Approximate values from a learned model for known or invented materials (not simulated directly)

W3MnO6 (P21, no. 4) / ML-DFT (r2SCAN) / lead of parallel spins over the best other order: -50 meV per magnetic atom
TaSiSn4PdRh (Pmc21, no. 26) / ML-DFT (r2SCAN) / elastic constant (C44): 49.3 GPa
NbNiNa3O5 (P2/c, no. 13) / ML-r2SCAN+U / largest atomic moment: 1.71 μB
BeHBr3 (P-1, no. 2) / ML-r2SCAN+U+rVV10 / volume: 25.3 Å³ per atom